Estimates, from a fitted model

# ML-estimated Debye temperature Θ_D [K]; ML-estimated formation enthalpy per atom [eV/atom]; ML-estimated bulk modulus [GPa]
CoAl2: 578 -0.40 130
Pr0.98Sb0.81Te1.1495Se0.0605: 220 -1.4 61
cubic ZrVYbTaNb (Im-3m): 192 -0.04 90
V3Pd0.4Si0.6: 493 -0.37 190
Ti3P: 413 -0.9 140
AgMgN: 367 -0.29 110
Lu0.53Sc0.47MnSi: 384 -0.64 110
Ni2TlTe2: 162 -0.22 43
RhCeGe2: 259 -0.9 110
PdAsSi: 332 -0.38 110
hexagonal Ba0.25Mg0.75TaS2 (P6_3/mmc): 345 -1.4 100
Zn9Sc2Ba: 315 -0.33 67
La0.7Sr0.3Pd3P: 238 -1.0 120
hexagonal Ti3Al0.76Ga0.24 (P6_3/mmc): 471 -0.28 110
Mg2.91Fe0.09Sb0.4975Bi1.4925Te0.01: 180 -0.36 42
Pd2Cu: 293 -0.08 170
PdInN: 280 -0.07 150
Ni4Sb6.7Sn5.3: 253 -0.22 90
NdSeGa: 261 -1.5 71
MoTe0.73Se1.27: 233 -0.59 46
Al1.01Co0.49Rh0.005Ni0.495: 535 -0.61 170
Al64.8Ga0.2Pt23Au12 (Fm-3m): 297 -0.73 140
monoclinic TlLuW2O8 (C2/c): 286 -2.5 120
CaSb2Os2: 234 -0.24 100